# Learned estimates of DFT results for real and hypothetical materials (not first-principles results)

## a-Si33.5W2.1O46.3N18
ML-r2SCAN with HSE06's shift results
remark: a learned potential made the glass; this method failed a lab check
estimated band gap energy by the Tauc method: 4.36 eV

## WPt3 (#166)
ML-PBEsol results
bulk elastic modulus: 305 GPa

## NiRh2O4 (Fd-3m), temperature: 300
ML-r2SCAN results
isotope-pure κph at T = 300 K, averaged over directions (BTE, r2SCAN): 49 W/m-K

## LiNiSn (Pnma)
ML-r2SCAN results
plasma frequency ωp: 4.61 eV

## film of CoAl (110) on Y2O3 (110) (bixbyite type)
ML-r2SCAN+rVV10 with HSE06 band edges results
barrier height ΦBn: 2.26 eV

## LaSiTe3 (#14), vacancy on the Te sublattice (VTe), Δμ at the growth limit of lowest defect ΔHf
ML-r2SCAN+rVV10 with HSE06 band edges results
remark: further charges may be stable
formation energy for EF in the middle of the band gap: 1.40 eV

## Sc2GaO (#129)
ML-r2SCAN results
estimated energy gap: 0.00 eV

## hexagonal BN (0001)/trigonal SrMg2Sb2 (0001) interface
ML-r2SCAN+rVV10 results
remark: this method failed a lab check
ideal work of separation (W_sep): 0.34 J/m²

## Ce3Cu2Si4Ni (P1)
ML-r2SCAN results
elastic shear modulus: 59 GPa

## (001) WCr2B4 surface (#71)
ML-r2SCAN results
r2SCAN-calculated fluorine adsorption energy ΔE_F: -1.01 eV

## CaSnO3/AgTa0.25Nb0.75O3 on LaAl0.5Ga0.5O3(001)
an ML model of a dielectric-dependent hybrid + spin-orbit coupling results
remark: this method failed a lab check
ΔEc (AgTa0.25Nb0.75O3 relative to CaSnO3): -1.47 eV

## BaLaMnO4 (#62)
ML-r2SCAN+U results
elastic shear modulus: 55 GPa

## LaPdGa4 (#63)
ML-r2SCAN results
plasma frequency ωp: 4.51 eV

## orthorhombic CuTe (001)/orthorhombic Ca2Ge (100) interface
ML-r2SCAN+rVV10 with HSE06 band edges results
remark: this method failed a lab check
barrier height ΦBn: 0.79 eV

## (10-2) PrClF2 surface (#11)
ML-r2SCAN+rVV10 results
surface energy σ: 0.58 J/m²

## RaPtSeO6 (#149)
ML-r2SCAN results
hole effective mass mh*: 5.3 m_e

## Cd(0001) on GeO2(101) (rutile structure)
ML-r2SCAN+rVV10 with HSE06 band edges results
barrier height ΦBn: 0.37 eV

## SrHf2 (#194)
ML-r2SCAN+rVV10 results
formation energy per atom: 0.24 eV per atom

## ZnS (001) covered by Ba
ML-r2SCAN results
interfacial energy σ: -4.17 J/m²

## hexagonal Re (0001)/tetragonal SnO2 (100) interface, lattice match 2
ML-r2SCAN+rVV10 with HSE06 band edges results
remark: this method failed a lab check
barrier height ΦBn: -0.33 eV

## pyrochlore Bi2Pt2O7
ML-r2SCAN results
estimated energy gap: 0.98 eV

## trigonal BaZnO2 (01-12)/orthorhombic AgCuS (110) heterointerface, lattice match 2
ML-r2SCAN+rVV10 with HSE06 band edges results
ΔEv (BaZnO2 relative to AgCuS): -1.71 eV

## ordered CaTe0.5Se0.5 (#187)
ML-r2SCAN+rVV10 results
remark: without LO-TO splitting
highest Γ-point phonon frequency: 227 cm⁻¹

## film of CuZn (110) on ZrO2 (110) (polar orthorhombic hafnia structure)
ML-r2SCAN+rVV10 with HSE06 band edges results
barrier height ΦBn: 2.05 eV

## Sb2H6ClVF7 (#14), Cl–F antisite pair, charge: 0
ML-r2SCAN+rVV10 results
formation energy of a close antisite pair: 1.13 eV

## NiNb2O6 (P42/mnm)
ML-r2SCAN+U results
bulk elastic modulus: 200 GPa

## ScOCl (Pmmn)
ML-r2SCAN+rVV10 results
formation energy per atom: -3.31 eV per atom

## orthorhombic Ag3Sn (100)/cubic LiF (100) interface
ML-r2SCAN+rVV10 results
remark: this method failed a lab check
ideal work of separation (W_sep): 0.31 J/m²

## SbO2(OH) (#14)
ML-r2SCAN+D4 results
bulk elastic modulus: 75 GPa

## Rb2ThIrO6 (#186)
ML-r2SCAN results
formation energy per atom: -2.04 eV per atom

## (103) TiZnSb surface (#129)
ML-r2SCAN results
surface energy σ: 0.93 J/m²

## amorphous germanium-antimony-selenium (27 at.% Ge, 13 at.% Sb and 60 at.% Se)
ML-r2SCAN+rVV10 results
remark: a learned potential made the glass
formation energy relative to the pure elements: -0.18 eV per atom